None of the values below was calculated or measured; each is a machine-learned estimate of what the named method would yield. Some random noise has been added.

With estimated r2SCAN+rVV10, the relaxed work of adhesion for TiN(001) in contact with Mo2C(111) across an interface containing 6.1 atoms of fluorine per square nanometre (remark: this method has passed no lab check, and failed one on pairs that react) is 1.1 J/m².
The estimated r2SCAN meta-GGA result for the relaxed work of separation (cost per unit area of detaching the film, with the impurity on the more favourable face) of a film of Sn(100) on NbN(001) with oxygen at 0.60 monolayer coverage at the interface (remark: not checked against measurements) is about 0.3 J/m².
We report the estimated r2SCAN meta-GGA relaxed separation work for an overlayer of Ni(001) on baddeleyite-structured HfO2(-111) with oxygen at an areal density of 6.9 nm^-2 at the buried interface (remark: not checked against measurements) as 0.9 J/m².
The value we adopt for the estimated r2SCAN+rVV10 separation energy per unit area (after relaxation, impurity kept on the side that minimizes the energy) of Cu(111) on Ta2C(01-12) with 1/2 ML of carbon between them (remark: this method has passed no lab check, and failed one on pairs that react) is 2.2 J/m².
At the estimated r2SCAN+rVV10 level, the relaxed separation work for Co(0001) bonded to ScPO4(100) with nitrogen impurities at 1.1e15 cm⁻² in between (remark: this method failed a lab check: a work of adhesion's change between two substrates) is 0.53 J/m².
